These calculated values have been blurred a little, so none is exact

monoclinic HfO2, Sc-on-Hf substitution immediately neighbouring Y occupying one Hf site
functional: approximate HSE06
binding energy (positive if they attract) (Sc_Hf(0) + Y_Hf(0) → Sc_Hf–Y_Hf(0)): 1.01 eV